Estimates, from a fitted model

For each compound: ML-estimated average atomic volume [Å³]; ML-estimated bulk modulus [GPa]; ML-estimated melting point [K]; ML-estimated total thermal conductivity [W/(m K)]
Sb54Li17: 27.6, 31, 666, 9.9
Ba$_{2}$NiTe$_{4}$Cl$_{2}$O$_{10}$: 18.03, 39, 1145, 1.15
RbNbSi$_{3}$O$_{9}$: 14.65, 68, 1610, 2.24
GaSe$_{0.95}$S$_{0.05}$: 24.2, 33, 1214, 11.0
Re$_{2}$IrC$_{2}$: 11.27, 370, 2278, 27.3
AuH$_{4}$V$_{6}$O$_{2}$F$_{3}$: 10.10, 110, 1310, 3.15
Sn$_{0.2}$H$_{8}$C$_{4}$Pt$_{0.8}$Br$_{4}$O$_{2}$: 15.09, 10, 418, 1.28
Sb$_{16}$N$_{4}$Br$_{23}$: 30.5, 18, 498, 0.63
V$_{2}$Zn$_{11}$Bi$_{3}$P$_{3}$O$_{28}$: 12.45, 90, 1246, 1.48
HgBi$_{9}$Br$_{9}$: 34.1, 23, 596, 0.407
SnH$_{7}$SC$_{3}$IO: 14.44, 10, 455, 1.27
Sr$_{8}$CaPr$_{3}$Cu$_{4}$O$_{24}$: 13.51, 120, 1701, 1.78
LaCo2: 16.89, 100, 1274, 11.4
P2$_{1}$/m ClH$_{2}$O$_{2}$Pr: 12.90, 59, 988, 1.70
Gd$_{2}$MoS$_{6}$: 21.5, 65, 1511, 1.89
Nd3ZnN: 23.7, 70, 1361, 6.0
Cd$_{2}$GePt: 19.10, 100, 980, 25.6
CsLiTe: 35.3, 17, 1044, 0.94
P4/nmm EuMnSi: 21.7, 50, 1411, 3.77
YGa3: 19.26, 73, 1264, 41.8
Mn$_{2}$CoBi$_{4}$: 23.7, 43, 808, 4.17
Cd$_{3}$SbCl$_{3}$: 28.7, 31, 815, 0.74
Cd$_{2}$SiP$_{4}$O$_{14}$: 12.38, 67, 1269, 2.03
Cs$_{2}$NaZn$_{2}$H$_{5}$C$_{4}$O$_{14}$: 12.50, 29, 764, 0.96